Machine-learning estimates, not calculations

Crystal & Case & Functional & Result \\
\hline
bixbyite Sc2O3 & Nb at a Sc site paired with Ta at a Sc site & ML-estimated HSE06 & binding energy with the Fermi level at mid-gap -0.73 eV \\
rock-salt MgO & substitutional P on the O sublattice beside F on the O site & surrogate HSE06 & complex binding energy for total charge 0 0.69 eV \\